Learned estimates of DFT results for possibly hypothetical materials (not simulated directly).

| Compound | Space group | Case | Functional | Remark | Result |
|---|---|---|---|---|---|
| GaW<sub>3</sub>C | #63 | - | ML-r2SCAN, quasi-harmonic to first order | - | mean linear thermal expansion coefficient at 300 K from r2SCAN 6.6 ×10⁻⁶ K⁻¹ |
| Rh<sub>2</sub>InO<sub>4</sub> | #227 | - | ML-r2SCAN meta-GGA | - | E<sub>form</sub> -1.07 eV atom⁻¹ |
| FeKAsF<sub>6</sub> | #5 | - | ML-r2SCAN+U and HSE06 | - | static dielectric constant ε<sub>0</sub> 7.5 |
| Sr<sub>3</sub>Bi gate electrode on amorphous HfO<sub>2</sub> | - | - | ML-r2SCAN meta-GGA | a learned potential made the glass | work per unit area to separate the interface without relaxation 2.47 J/m² |
| epsilon-diindium trisulfide | - | Cu atom occupying an In lattice site (CuIn) | ML-HSE06 hybrid DFT | further charges may be stable | charge-state transition level (+1/0) referenced to the VBM 0.26 eV |
| SnB<sub>3</sub> | #74 | neutral Sn monovacancy (VSn), Sn-rich conditions | ML-r2SCAN meta-GGA | - | defect formation energy 2.28 eV |
| monoclinic HfTe<sub>3</sub>(001) on a scheelite-type HfGeO<sub>4</sub>(112) substrate | - | - | ML-r2SCAN+rVV10 with HSE06 band edges | this method failed a lab check | Φ<sub>Bn</sub> 3.34 eV |
| Pb(111)–WSi-terminated W<sub>5</sub>Si<sub>3</sub>(110) interface | - | - | ML-r2SCAN+rVV10 | this method failed a lab check | interfacial work of separation 2.07 J/m² |
| BaMo2O6 | C2/m | (021) surface | ML-r2SCAN+U | - | surface formation energy 0.56 J/m² |
| Ca<sub>2</sub>SrO<sub>3</sub> | #164 | F atom occupying an O lattice site (FO) | ML-r2SCAN with HSE06 band edges | further charges may be stable | charge-state transition level (+1/0) referenced to the VBM 5.03 eV |
| tetragonal Na<sub>2</sub>HgO<sub>2</sub>(001)/rhombohedral NaYS<sub>2</sub>(0001) interface | - | - | ML-r2SCAN+rVV10 with HSE06 band edges | - | VBO (film relative to the substrate) -0.11 eV |
| monolayer ZrSe3 on Mo(111) | - | - | ML-r2SCAN+rVV10 with HSE06 band edges | this method failed a lab check | Φ<sub>Bn</sub> 0.18 eV |
| PtAgInS<sub>3</sub> | #19 | - | ML-r2SCAN meta-GGA | - | effective mass of electrons 0.48 m0 |
| CoTc gate electrode on amorphous Al<sub>2</sub>O<sub>3</sub> | - | - | ML-r2SCAN meta-GGA | a learned potential made the glass; this method failed a lab check | Φ<sub>m</sub>,eff 4.35 eV |
| Mo<sub>2</sub>Mg<sub>2</sub>Sr<sub>3</sub>BaS<sub>10</sub> | #2 | T = 300 K | ML-r2SCAN+rVV10 | - | isotopically pure lattice thermal conductivity 1.05 W/m·K |
| cubic radium indium niobium oxide (Ra2InNbO6) | Fm-3m | - | ML-r2SCAN+D4 | - | bulk elastic modulus 155 GPa |
| SeO<sub>3</sub> (selenium(VI) oxide) | #161 | - | ML-r2SCAN meta-GGA | - | ε<sub>inf</sub> 3.22 |
| a-SiO<sub>2</sub>–Y<sub>2</sub>O<sub>3</sub>–TiO<sub>2</sub> (51.2 mol% SiO<sub>2</sub>, 22 mol% Y<sub>2</sub>O<sub>3</sub>, 26.8 mol% TiO<sub>2</sub>) | - | - | ML-r2SCAN meta-GGA | a learned potential made the glass | predicted E<sub>gap</sub> (incl. tail states) 3.38 eV |
| In<sub>3</sub>AgP<sub>2</sub>S<sub>2</sub> | #115 | - | ML-r2SCAN meta-GGA | - | electronic part of the relative permittivity at the r²SCAN level 8.3 |
| TaCu2S3 | P21/m | - | ML-HSE06 hybrid DFT | - | predicted band gap 0.00 eV |
| Zn<sub>2</sub>Ge<sub>2</sub>AsP<sub>3</sub> | #5 | Dy atom occupying a Zn lattice site (DyZn) | ML-r2SCAN with HSE06 band edges | further charges may be stable; 4f levels left out | acceptor ionization energy (0/-1) 1.71 eV |
| SmCBi | #62 | (210) slab | an ML model of the study of adsorption in HSE06+D4 (starting from r2SCAN's structures) | - | HSE06-D4 E<sub>ad</sub> of H -0.28 eV |
| ScNiRuIn | F-43m | neutral Sc vacancy, Sc-rich | ML-r2SCAN+rVV10 | - | defect formation energy 3.26 eV |
| MgGe<sub>2</sub>Te<sub>3</sub> | #164 | (01-12) slab | ML-r2SCAN+rVV10 | - | IP 4.57 eV |